Estimates, from a fitted model

For each compound: ML-estimated bulk modulus B [GPa]; ML-estimated highest zone-center phonon frequency [cm⁻¹]; ML-estimated volume per atom [Å³]; ML-estimated heat conductivity [W/(cm K)]
InMn3 [Pm-3n] | 73 230 15.8 0.059
Cr2O4Pb | 130 660 12.3 0.0338
Na2Nd2O11SSi2 | 90 1200 12.7 0.0163
HgSe0.81S0.19 | 55 260 27 0.0067
Ag2AlO4Sc | 150 700 12.4 0.052
CHf2Sc | 120 510 18.1 0.227
La2N1.7676C1.1784 | 100 1600 17.8 0.0346
KNaO | 40 310 17.1 0.0267